Estimated by a model fitted to DFT

ML-predicted r2SCAN+rVV10 gives TaN(11-20) (P-6m2) on Ta2Si(112) (I4/mcm) an interface separation energy of 5.2 J/m2.